# Values estimated by a neural network for possibly hypothetical materials (not simulated directly)

Task: estimate the ML-r²SCAN and HSE06 result for cubic silver hexafluoroarsenate in F-43m.
Answer: electronic permittivity 1.96

Task: estimate the ML-r²SCAN result for Sr(BrO3)2·H2O in C2/c.
Answer: electronic permittivity 2.86